Machine-learning estimates, not calculations

When tetragonal Ta2B(001)/L10 NbIr(100) is calculated with estimated r2SCAN+rVV10, the work of separation is 5.78 J/m2.
We ran estimated r2SCAN+rVV10 on Y(0001) bonded to Hf-terminated SrHfO3(010) (remark: this method failed a lab check: a work of adhesion's change between two substrates) and found that its work of separation is 1.96 J/m2.
We ran estimated r2SCAN+rVV10 on β-WP2(111)/cubic MgSe(100) (remark: this method failed a lab check: work of separation) and found that its work of separation is 0.63 J/m2.
When R32 Ni3Se2(10-11) on P4/mmm PdHg(111) is calculated with estimated r2SCAN+rVV10, the work of separation is 1.62 J/m2.
We ran estimated r2SCAN+rVV10 on Pt3Sn(111) bonded to Hf-terminated HfB2(0001) (remark: this method has passed no lab check, and failed one on pairs that react) and found that its work of separation is 5.07 J/m2.
We ran estimated r2SCAN+rVV10 on orthorhombic Hf3AlN(001)/fcc Pd(111) and found that its work of separation is 4.81 J/m2.
When Pnma Sr2Si(001) on Fm-3m SrS(100) is calculated with estimated r2SCAN+rVV10, the work of separation is 0.61 J/m2.
We ran estimated r2SCAN+rVV10 on Cmcm LaRh(010) on Pnnm PtGe2(010) and found that its work of separation is 2.29 J/m2.